{"formula": "orthorhombic ordered Rb0.75K0.25I", "sg": "Cmmm, #65", "xc": "ML-r2SCAN+SOC", "spin-splitting parameter α of the conduction band [eV Å]": 0.000}
{"formula": "rhombohedral Ni16Al2C3N3", "sg": "R3m, #160", "xc": "ML-DFT-r2SCAN", "estimated band gap with SOC [eV]": 0.0}
{"formula": "Tl(0001)/corundum-structured Ga2O3(11−20) interface", "xc": "ML-r2SCAN+rVV10", "remark": "this method failed a lab check", "contact angle [°]": 76}
{"formula": "tetragonal AlMo", "sg": "I41md, #109", "xc": "ML-DFT-r2SCAN", "ε_2 at 633 nm": 18}
{"formula": "CrCo6Si3Ge3", "sg": "R3m", "xc": "ML-DFT-r2SCAN", "density [g/cc]": 7.8}
{"formula": "SrTi4(PO4)6", "sg": "Pmmn", "xc": "ML-r2SCAN shifted to the HSE06 gap", "coefficient of direct absorption for 589 nm light [per μm]": 0}
{"formula": "K2H2S", "sg": "I4/mmm", "xc": "ML-r2SCAN shifted to the HSE06 gap", "n_o(589 nm)": 1.8}
{"formula": "monoclinic C15H16O4", "sg": "P21, #4", "xc": "ML-r2SCAN+rVV10 shifted to the HSE06 gap", "ideal PCE at 0.5 μm absorber thickness (direct transitions only) [%]": 0}